Estimated by a model fitted to DFT

Task: estimate the surrogate DFT-HSE06 result for Lu on Hf's site next to a vacancy of Hf in monoclinic HfO2 (P21/c) (remark: shallow levels aren't counted).
Answer: trap level Et − Ev (3−/5−) 2.39 eV

Q: What does surrogate DFT-HSE06 give for Li on Ga's site next to Si on O's site in β-Ga2O3 (C2/m) (remark: shallow levels aren't counted)?
A: The trap level Et − Ev (2+/0) is 3.22 eV.

Task: estimate the surrogate DFT-HSE06 result for S on O's site next to interstitial Ni in α-Al2O3 (R-3c) (remark: shallow levels aren't counted).
Answer: trap level Et − Ev (5+/4+) 0.15 eV

Task: estimate the ML-predicted DFT-HSE06 result for the hafnium–chromium complex (Hf_Si–Cr_i) in alpha-quartz O2Si (P3221) (remark: shallow levels aren't counted).
Answer: trap level Et − Ev (2+/+) 2.39 eV

Q: What does ML-DFT-HSE06 give for the aluminum–boron complex (Al_C–B_C) in 4H-CSi (P63mc) (remark: shallow levels aren't counted)?
A: The trap level Et − Ev (2+/+) is 0.25 eV.

Task: estimate the estimated DFT-HSE06 result for Ag on Si's site next to Bi on Si's site in diamond cubic Si (Fd-3m) (remark: shallow levels aren't counted).
Answer: trap level Et − Ev (+/0) 0.33 eV

Q: What does ML-predicted DFT-HSE06 give for the fluorine–carbon complex (F_N–C_i) in c-BN (remark: shallow levels aren't counted)?
A: The trap level Et − Ev (+/0) is 2.47 eV.

Q: What does ML-predicted DFT-HSE06 give for the phosphorus–tellurium complex (P_C–Te_C) in C (Fd-3m) (remark: shallow levels aren't counted)?
A: The trap level Et − Ev (0/−) is 4.36 eV.

Task: estimate the estimated DFT-HSE06 result for La on Zr's site next to interstitial Mn in monoclinic ZrO2 (P21/c) (remark: shallow levels aren't counted).
Answer: trap level Et − Ev (3+/2+) 1.45 eV

Task: estimate the surrogate DFT-HSE06 result for the arsenic–rhenium complex (As_N–Re_Ga) in wurtzite GaN (remark: shallow levels aren't counted).
Answer: trap level Et − Ev (+/0) 2.51 eV